Estimates from a network trained on simulations for real and hypothetical materials

With ML-r2SCAN, we obtain for Mo3Pt on a HfO2 substrate, with 7 interfacial O atoms per nm² (remark: a learned potential made the glass; this method failed a lab check) an effective work function (EWF) of 4.79 eV.
Calculations on WSi3 on a HfO2 substrate, with 7 interfacial O atoms per nm² with ML-r2SCAN (remark: a learned potential made the glass; this method failed a lab check) yield an effective work function (EWF) of 3.91 eV.
Calculations on MgSb on a SiO2 substrate with ML-r2SCAN (remark: a learned potential made the glass; this method failed a lab check) yield an effective work function (EWF) of 3.59 eV.
Calculations on crystalline Ti3W on amorphous HfO2 with ML-r2SCAN (remark: a learned potential made the glass; this method failed a lab check) yield an effective work function (EWF) of 3.65 eV.
Calculations on Re3Cd on a SiO2 substrate with ML-r2SCAN (remark: a learned potential made the glass; this method failed a lab check) yield an effective work function (EWF) of 3.88 eV.
With ML-r2SCAN, we obtain for crystalline Ta3Pd on amorphous HfO2 (remark: a learned potential made the glass; this method failed a lab check) an effective work function (EWF) of 3.85 eV.
With ML-r2SCAN, we obtain for La3Ta on a SiO2 substrate (remark: a learned potential made the glass; this method failed a lab check) an effective work function (EWF) of 3.11 eV.
With ML-r2SCAN, we obtain for crystalline CdPt on amorphous Al2O3 with 2 O/nm² between them (remark: a learned potential made the glass; this method failed a lab check) an effective work function (EWF) of 5.34 eV.
With ML-r2SCAN, we obtain for MgZn on a HfO2 substrate, with 2 interfacial O atoms per nm² (remark: a learned potential made the glass; this method failed a lab check) an effective work function (EWF) of 3.46 eV.
With ML-r2SCAN, we obtain for Rh3La on amorphous ZrO2 (remark: a learned potential made the glass; this method failed a lab check) an effective work function (EWF) of 3.91 eV.
Calculations on crystalline MoC on a HfSiO4 substrate with ML-r2SCAN (remark: a learned potential made the glass; this method failed a lab check) yield an effective work function (EWF) of 4.45 eV.
Calculations on largely disordered LaMg on an Al2O3 substrate with ML-r2SCAN (remark: a learned potential made the glass; this method failed a lab check) yield an effective work function (EWF) of 3.26 eV.
Calculations on crystalline Zr3NbC4 on a HfSiO4 substrate with ML-r2SCAN (remark: a learned potential made the glass; this method failed a lab check) yield an effective work function (EWF) of 4.42 eV.
Calculations on Ru3Nb on an Al2O3 substrate with ML-r2SCAN (remark: a learned potential made the glass; this method failed a lab check) yield an effective work function (EWF) of 4.32 eV.
Calculations on crystalline Hf3MoN4 on amorphous ZrO2 with 2 O/nm² between them with ML-r2SCAN (remark: a learned potential made the glass; this method failed a lab check) yield an effective work function (EWF) of 3.72 eV.
Calculations on VZr on a HfSiO4 substrate with ML-r2SCAN (remark: a learned potential made the glass; this method failed a lab check) yield an effective work function (EWF) of 3.91 eV.
Calculations on crystalline MoTaN2 on a SiO2 substrate with ML-r2SCAN (remark: a learned potential made the glass; this method failed a lab check) yield an effective work function (EWF) of 4.71 eV.
Calculations on crystalline Pt3Nb on amorphous HfO2 with ML-r2SCAN (remark: a learned potential made the glass; this method failed a lab check) yield an effective work function (EWF) of 4.68 eV.
With ML-r2SCAN, we obtain for TcZr on an Al2O3 substrate (remark: a learned potential made the glass; this method failed a lab check) an effective work function (EWF) of 3.74 eV.
With ML-r2SCAN, we obtain for crystalline Mo3Ti on an Al2O3 substrate (remark: a learned potential made the glass; this method failed a lab check) an effective work function (EWF) of 4.15 eV.
Calculations on ScPd on a ZrO2 substrate with ML-r2SCAN (remark: a learned potential made the glass; this method failed a lab check) yield an effective work function (EWF) of 3.64 eV.
Calculations on crystalline W3ZrC4 on an Al2O3 substrate with ML-r2SCAN (remark: a learned potential made the glass; this method failed a lab check) yield an effective work function (EWF) of 3.97 eV.
Calculations on crystalline Hf3WN4 on an Al2O3 substrate, with 7 interfacial O atoms per nm² with ML-r2SCAN (remark: a learned potential made the glass; this method failed a lab check) yield an effective work function (EWF) of 4.76 eV.
Calculations on crystalline Zr3WC4 on a HfO2 substrate with ML-r2SCAN (remark: a learned potential made the glass; this method failed a lab check) yield an effective work function (EWF) of 4.03 eV.
Calculations on crystalline MoTaC2 on an Al2O3 substrate with ML-r2SCAN (remark: a learned potential made the glass; this method failed a lab check) yield an effective work function (EWF) of 4.04 eV.
Calculations on crystalline Cr3Al on a HfO2 substrate with ML-r2SCAN (remark: a learned potential made the glass; this method failed a lab check) yield an effective work function (EWF) of 3.92 eV.
With ML-r2SCAN, we obtain for crystalline Ni3W on a HfO2 substrate (remark: a learned potential made the glass; this method failed a lab check) an effective work function (EWF) of 4.30 eV.
Calculations on crystalline Ti3TaC4 on a HfO2 substrate, with 2 interfacial O atoms per nm² with ML-r2SCAN (remark: a learned potential made the glass; this method failed a lab check) yield an effective work function (EWF) of 5.35 eV.
With ML-r2SCAN, we obtain for crystalline V3HfC4 on amorphous ZrO2 with 4.5 O/nm² between them (remark: a learned potential made the glass; this method failed a lab check) an effective work function (EWF) of 3.78 eV.
With ML-r2SCAN, we obtain for Be3Au on a ZrO2 substrate (remark: a learned potential made the glass; this method failed a lab check) an effective work function (EWF) of 3.74 eV.
With ML-r2SCAN, we obtain for AgSi on an Al2O3 substrate (remark: a learned potential made the glass; this method failed a lab check) an effective work function (EWF) of 4.13 eV.
Calculations on crystalline Sc3Zr on an Al2O3 substrate, with 4.5 interfacial O atoms per nm² with ML-r2SCAN (remark: a learned potential made the glass; this method failed a lab check) yield an effective work function (EWF) of 3.28 eV.